* cubic RuAlCa$_{2}$O$_{6}$ (space group Fm-3m): ML-r²SCAN energy offset of the next same-spin conduction band 0.5 eV
* CaYRu4 (space group F-43m): ML-r²SCAN imaginary part of the interband dielectric function at 0.5 eV 68
* AgZnIn2S4 (space group I-42m): ML-r2SCAN+rVV10 Debye temperature from the first moment of the phonon density of states 321 K
* triclinic Pt$_{2}$Np$_{3}$Pu$_{3}$Rb$_{6}$S$_{14}$ (space group P-1), at 300 K: ML-r2SCAN+rVV10 percentage of lattice thermal conductivity from wave-like tunnelling 11